Properties predicted by machine learning for possibly hypothetical materials:

the Ge/SiGe (71.875% Ge) interface, strained to Si₀.₈₇₅Sn₀.₁₂₅ (001) was studied in ML-HSE06 + spin-orbit coupling (remark: this method failed a lab check), where its conduction band lineup (Si₀.₂₈₁₂₅Ge₀.₇₁₈₇₅ measured from Ge) equals -0.1 eV.
the InGaAs (75% In)/In₀.₆₈₇₅Ga₀.₃₁₂₅As₀.₅P₀.₅ interface, strained to In₀.₃₁₂₅Ga₀.₆₈₇₅As (001) was studied in ML-HSE06 + spin-orbit coupling (remark: this method failed a lab check), where its conduction band lineup (In₀.₆₈₇₅Ga₀.₃₁₂₅As₀.₅P₀.₅ measured from In₀.₇₅Ga₀.₂₅As) equals 0.3 eV.
the In₀.₃₁₂₅Al₀.₃₇₅Ga₀.₃₁₂₅As₀.₄₃₇₅P₀.₅₆₂₅/In₀.₅Al₀.₁₂₅Ga₀.₃₇₅As₀.₆₂₅P₀.₃₇₅ interface, strained to GaAs (001) was studied in ML-HSE06 + spin-orbit coupling (remark: this method failed a lab check), where its conduction band lineup (In₀.₅Al₀.₁₂₅Ga₀.₃₇₅As₀.₆₂₅P₀.₃₇₅ measured from In₀.₃₁₂₅Al₀.₃₇₅Ga₀.₃₁₂₅As₀.₄₃₇₅P₀.₅₆₂₅) equals -0.4 eV.
Within ML-HSE06 + spin-orbit coupling, InAs0.5625P0.4375/Al0.4375Ga0.5625As0.5Sb0.5 on In0.625Al0.375As(110) (remark: this method failed a lab check) is found to have a conduction band lineup (Al₀.₄₃₇₅Ga₀.₅₆₂₅As₀.₅Sb₀.₅ measured from InAs₀.₅₆₂₅P₀.₄₃₇₅) of 0.7 eV.
Within ML-HSE06 + spin-orbit coupling, the SiGe (59.375% Ge)/SiGe (84.375% Ge) interface, strained to Si₀.₆₈₇₅Ge₀.₃₁₂₅ (001) (remark: this method failed a lab check) is found to have a conduction band lineup (Si₀.₁₅₆₂₅Ge₀.₈₄₃₇₅ measured from Si₀.₄₀₆₂₅Ge₀.₅₉₃₇₅) of 0.1 eV.
Within ML-HSE06 + spin-orbit coupling, the In₀.₁₂₅Al₀.₄₃₇₅Ga₀.₄₃₇₅As/InGaP (81.25% In) interface, strained to InP (001) (remark: this method failed a lab check) is found to have a conduction band lineup (In₀.₈₁₂₅Ga₀.₁₈₇₅P measured from In₀.₁₂₅Al₀.₄₃₇₅Ga₀.₄₃₇₅As) of -0.2 eV.
the Al₀.₅Ga₀.₅As₀.₈₁₂₅Sb₀.₁₈₇₅/SiGe (46.875% Ge) interface, strained to GaAs (001) was studied in ML-HSE06 + spin-orbit coupling (remark: this method failed a lab check), where its conduction band lineup (Si₀.₅₃₁₂₅Ge₀.₄₆₈₇₅ measured from Al₀.₅Ga₀.₅As₀.₈₁₂₅Sb₀.₁₈₇₅) equals -0.5 eV.
Within ML-HSE06 + spin-orbit coupling, In0.125Ga0.875As/InAs0.3125P0.6875 on In0.25Al0.75As(001) (remark: this method failed a lab check) is found to have a conduction band lineup (InAs₀.₃₁₂₅P₀.₆₈₇₅ measured from In₀.₁₂₅Ga₀.₈₇₅As) of 0.0 eV.
the GaAsSb (6.25% Sb)/AlAsP (68.75% P) interface, strained to Al₀.₂₅Ga₀.₇₅As (001) was studied in ML-HSE06 + spin-orbit coupling (remark: this method failed a lab check), where its conduction band lineup (AlAs₀.₃₁₂₅P₀.₆₈₇₅ measured from GaAs₀.₉₃₇₅Sb₀.₀₆₂₅) equals -0.2 eV.
Within ML-HSE06 + spin-orbit coupling, GaAs0.625P0.375/Hg0.375Mg0.625S on GaAs(110) (remark: this method failed a lab check) is found to have a conduction band lineup (Hg₀.₃₇₅Mg₀.₆₂₅S measured from GaAs₀.₆₂₅P₀.₃₇₅) of -0.5 eV.
the In₀.₅₆₂₅Al₀.₃₁₂₅Ga₀.₁₂₅As/AlGaSb (18.75% Al) interface, strained to InP (001) was studied in ML-HSE06 + spin-orbit coupling (remark: this method failed a lab check), where its conduction band lineup (Al₀.₁₈₇₅Ga₀.₈₁₂₅Sb measured from In₀.₅₆₂₅Al₀.₃₁₂₅Ga₀.₁₂₅As) equals 0.6 eV.
the ZnSe/Hg₀.₁₂₅Zn₀.₅Mg₀.₃₇₅Se interface, strained to InP (001) was studied in ML-HSE06 + spin-orbit coupling (remark: this method failed a lab check), where its conduction band lineup (Hg₀.₁₂₅Zn₀.₅Mg₀.₃₇₅Se measured from ZnSe) equals -0.2 eV.